crystal & theory & remark & result \\
\hline
GaAsP (P fraction 0.5625)/InAlSb (In fraction 0.125), (001) orientation, at the in-plane lattice constant of In0.125Al0.0625Ga0.8125As & ML-HSE06 with spin–orbit coupling & this method failed a lab check & conduction band step from GaAs0.4375P0.5625 to In0.125Al0.875Sb -0.09 eV \\
Si/SiGe (Ge fraction 0.40625), (110) orientation, at the in-plane lattice constant of Si0.75Ge0.25 & ML-HSE06 with spin–orbit coupling & this method failed a lab check & conduction band step from Si to Si0.59375Ge0.40625 0.20 eV \\
Cd0.0625Zn0.9375O/GaN on GaN(0001) & ML-HSE06 with spin–orbit coupling & this method failed a lab check & conduction band step from Cd0.0625Zn0.9375O to GaN 0.52 eV \\
Cd0.125Mg0.875Te/Zn0.5Mg0.5Se0.5Te0.5 on CdTe(110) & ML-HSE06 with spin–orbit coupling & this method failed a lab check & conduction band step from Cd0.125Mg0.875Te to Zn0.5Mg0.5Se0.5Te0.5 -0.81 eV \\